Estimates for ideal, clean interfaces

1. Ag (111)/CaAg (001) interface: ML-estimated r2SCAN+rVV10 work of separation 1.86 J/m²
2. NiS (112̄0)/AuSn (101̄1) interface: ML-estimated r2SCAN+rVV10 work of separation 1.1 J/m²